Approximate values from a learned model for possibly hypothetical materials

We ran ML-HSE06 + spin-orbit coupling on the junction between In0.25Al0.4375Ga0.3125N and InAlN (31.25% In) (substrate: GaN(10−10)) (remark: this method failed a lab check) and found that its electron barrier from the first layer into the second is 0.01 eV.